The following values are all machine-learning estimates of the named functional's results, rather than calculations or measurements. Some random noise has been added.

The predicted impurity-modified work of separation for CuZn(110) bonded to Mo2C(111) with a sheet density of 1.1e15 phosphorus atoms per cm² in between (remark: not checked against measurements), using surrogate r2SCAN meta-GGA, is 1.3 J/m².
Within surrogate r²SCAN+rVV10, the separation energy per unit area (after relaxation, impurity kept on the side that minimizes the energy) for an interface holding 4.0 fluorine atoms per square nanometre between CuZn(110) and Ni2Si(210) (remark: this method has passed no lab check, and failed one on pairs that react) comes to 1.9 J/m².
The surrogate r²SCAN+rVV10 functional places the relaxed interfacial work of separation for the Pb(001)/Si-terminated Mo3Si(110) interface after the addition of a sheet density of 3.5e14 hydrogen atoms per cm² (remark: this method has passed no lab check, and failed one on pairs that react) at 0.98 J/m².
Note on aluminum at an interstitial site at the buried interface of amorphous Tb2O3-covered Si(100) (remark: an idealized interface; a learned potential made the glass): bulk-to-interface segregation energy with surrogate r2SCAN meta-GGA is about -4.5 eV.
The surrogate r2SCAN meta-GGA number for the energy of segregation (dopant at the optimal interface site minus dopant in the semiconductor) of the selenium-on-Si substitution at the NiSi/SiGe(110) interface (remark: an idealized interface) is -1.9 eV.
The pairing energy (neutral defects, isolated defects minus complex) obtained with surrogate HSE06 hybrid DFT for a Br atom occupying an O lattice site complexed with the F interstitial in anatase (titania) is about 2.8 eV.
The predicted segregation energy (minimum dopant energy over interface sites minus its energy within the semiconductor) for one hafnium atom in an interstitial position at an interface site in the K (bcc)/Si(100) stack (remark: an idealized interface), using surrogate r2SCAN meta-GGA, is -0.9 eV.
The table lists the surrogate HSE06 hybrid DFT complex binding energy (neutral defects, isolated defects minus complex) for the Mn_i-Mo_i associate in 2H-MoS2 as 1.4 eV.
As for a single tungsten interstitial at the interface of amorphous SnO2 on Si(100) (remark: an idealized interface; a learned potential made the glass), the energy of segregation (dopant at the optimal interface site minus dopant in the semiconductor) with surrogate r2SCAN meta-GGA comes out at 0.2 eV.
The relaxed separation work (lower of the values for leaving the impurity on the film or on the substrate) that surrogate r2SCAN meta-GGA assigns to the Cu(001)/HfSiO4(101) interface with 11.2 fluorine atoms per square nanometre (remark: not checked against measurements) is 1.25 J/m².
The surrogate r²SCAN+rVV10 value of the relaxed separation work (lower of the values for leaving the impurity on the film or on the substrate) for V2C(110) coated with TiN(001), with a sheet density of 5.5e14 chlorine atoms per cm² at the boundary (remark: this method has passed no lab check, and failed one on pairs that react) is about 0.5 J/m².
Density functional theory with surrogate HSE06 hybrid DFT puts the binding energy Eb (neutral pair from neutral constituents, > 0 is attractive) for a Ru–Sb defect pair (Ruᵢ–Sb_O) in rutile tin(IV) oxide at 1.3 eV.
Applied to the Niᵢ–La_Ge center in germanium, surrogate HSE06 hybrid DFT gives the association energy for neutral pair from neutral constituents (> 0 is attractive) as 1.8 eV.
The entry for a Ca dopant on a Ge site next to a La dopant on a Ge site in zincblende SiGe (an ordered alloy) records the surrogate HSE06 hybrid DFT E_b (neutral defects, energy released on pairing) as 1.4 eV.
In this work, the relaxed work of separation (impurity left on the energetically preferred surface) for Re(0001)/Hf-terminated SrHfO3(010) with 2.0 atoms/nm² of boron between film and substrate (remark: this method failed a lab check: a work of adhesion's change between two substrates) at the surrogate r²SCAN+rVV10 level is 2.1 J/m².
